Learned estimates of DFT results for real and hypothetical materials (not simulated directly):

We ran ML-DD-RSH-CAM on Be on Al's site in Cu2Al2TeSe3 (space group C2) (remark: further charges may be stable) and found that its acceptor ionization energy (-/0) is 0.2 eV. When AgAs₃O₈ (space group P2₁/c) is calculated with ML-DFT (r2SCAN), the mh is 7 m₀. When Au₂₁Sn₂₉CuMn₇ (space group Cmce) is calculated with ML-DFT (r2SCAN), the predicted bandgap energy is 0.0 eV. When melt-quenched amorphous B–Al–Y–O–N (18.6 at.% B, 15.7 at.% Al, 8 at.% Y, 46.2 at.% O and 11.5 at.% N) is calculated with ML-r2SCAN+rVV10 (remark: a learned potential made the glass), the gravimetric density is 3.2 g/cm^3. When β-AlₓIn₁₋ₓGaO₃ (x = 0.5)/β-AlGaO₃ (substrate: β-Al₀.₂₅In₀.₂₅Ga₁.₅O₃(001)) is calculated with an ML model of a dielectric-dependent hybrid with spin–orbit coupling (remark: this method failed a lab check), the Ec(β-AlGaO₃) - Ec(β-Al₀.₅In₀.₅GaO₃) is 0.8 eV. When Pd₅PO₂ (space group Pm3̄m) is calculated with ML-r2SCAN+rVV10, the incompressibility is 184 GPa. We ran an ML model of a dielectric-dependent hybrid with spin–orbit coupling on β-Al₀.₅In₀.₂₅Ga₁.₂₅O₃/β-(AlₓGa₁₋ₓ)₂O₃ (x = 0.625) (substrate: β-Ga₂O₃(2̄01)) (remark: this method failed a lab check) and found that its Ec(β-Al₁.₂₅Ga₀.₇₅O₃) - Ec(β-Al₀.₅In₀.₂₅Ga₁.₂₅O₃) is 0.7 eV. We ran ML-r2SCAN+rVV10 on bilayer LaCuP2S6 (remark: this method failed a lab check) and found that its separation work is 0.25 J/m2.